Estimated by a model fitted to DFT

Formula	Space group	System	Theory	Remark	Result
low quartz (SiO2)	-	one P atom in place of a host Si atom next to Ca on the Si sublattice	ML-HSE06	-	complex binding energy, Ca_Si(-2) + P_Si(-1) → Ca_Si–P_Si(-3) -0.26 eV
3C-SiC	F-43m	Be_Si-Zn_Si pair	estimated HSE06	-	binding energy of the neutral pair 0.48 eV
monoclinic HfO2	-	complex of an Al_Hf substitution and a manganese atom at an interstitial site	surrogate HSE06	-	binding energy of the pair in charge state 0 1.28 eV
α-Al2O3	-	one H atom in an interstitial position and Te at a site normally held by O on neighbouring sites	surrogate HSE06	shallow levels aren't counted	transition level above valence band (+2/+1) 1.52 eV
ZrO2	P42/nmc	Hf_i^+4, tetragonal	ML-estimated HSE06	-	migration barrier 2.52 eV
α-quartz GeO2	P3121	single Si atom replacing Ge with Na substituting for Ge as its nearest neighbour	ML-HSE06	-	defect-pair binding energy for Na_Ge(+1) + Si_Ge(0) → Na_Ge–Si_Ge(+1) 0.64 eV
silicon	-	interstitial Co atom next to substitutional Pt on the Si site	surrogate HSE06	-	complex binding energy, Pt_Si(0) + Co_i(+1) → Pt_Si–Co_i(+1) 0.63 eV
wurtzite AlN	P63mc	Zr_Al substitutional defect immediately neighbouring the P-on-Al substitution	ML-HSE06	-	pair binding energy (P_Al(+2) + Zr_Al(+1) → P_Al–Zr_Al(+3)) -0.9 eV